A machine-learned model estimated all of the following values to approximate the stated functional; they are not calculations or measurements. Some random noise has been added.

[ML-predicted r²SCAN+rVV10] The film-substrate work of separation (including relaxation, with the impurity remaining on the surface where it is more stable) for the Sb(0001)/Al2O3(100) (β-gallia structure) boundary decorated with 7.2 atoms/nm² of oxygen (remark: this method failed a lab check: a work of adhesion's change between two substrates) is about 0.4 J/m2.
The short answer is that the ML-predicted DFT-r2SCAN relaxed separation energy per unit area for NiAl(110) in contact with VSi-ended V3Si(001) (A15 structure) across an interface containing nitrogen at 0.29 monolayer coverage (remark: not checked against measurements) is 2.5 J/m2.
According to ML-predicted DFT-r2SCAN, the work of separation for Al(111) on B-ended VB2(0001) (aluminium diboride structure) with 11.4 atoms of boron per square nanometre where the two meet (remark: not checked against measurements) equals 1.4 J/m2.
ML-predicted r²SCAN+rVV10 puts the relaxed separation work for an interface holding 11.3 atoms of zirconium per square nanometre between Ir(111) and HfO2(111) (baddeleyite structure) (remark: this method failed a lab check: a work of adhesion's change between two substrates) at 2.3 J/m2.
[ML-predicted r²SCAN+rVV10] The relaxed separation energy per unit area for the Ag(001)/ZnO(10-10) (wurtzite structure) interface after the addition of 3.0e14 atoms/cm² of fluorine (remark: this method failed a lab check: a work of adhesion's change between two substrates) is 1.4 J/m2.
Note on a layer of Ta(110) on a substrate of SrF2(111) (fluorite structure) with chlorine at a coverage of 2/3 ML sandwiched between them (remark: this method failed a lab check: a work of adhesion's change between two substrates): interfacial work of separation (both surfaces relaxed, impurity retained by the one that binds it more strongly) with ML-predicted r²SCAN+rVV10 is 0.4 J/m2.
We report the ML-predicted r²SCAN+rVV10 relaxed work of separation for a layer of Al(111) on a substrate of SrF2(110) (fluorite structure) with a sheet density of 5.7e14 oxygen atoms per cm² sandwiched between them (remark: this method failed a lab check: a work of adhesion's change between two substrates) as 0.61 J/m2.
The ML-predicted r²SCAN+rVV10 result for the work of adhesion (energy per area to part the interface into relaxed surfaces, leaving the impurity where the energy is lower) of the Ag(111)/Ni2Si(210) (Co2Si structure) interface after the addition of 2.4 nitrogen atoms per square nanometre (remark: this method has passed no lab check, and failed one on pairs that react) is 2.0 J/m2.
Next is the Mo(110)-on-Mo-ended SrMoO3(001) (cubic perovskite structure) interface carrying fluorine at 6.4 atoms per nm² (remark: not checked against measurements), where ML-predicted DFT-r2SCAN puts the relaxed separation energy per unit area at about 0.96 J/m2.
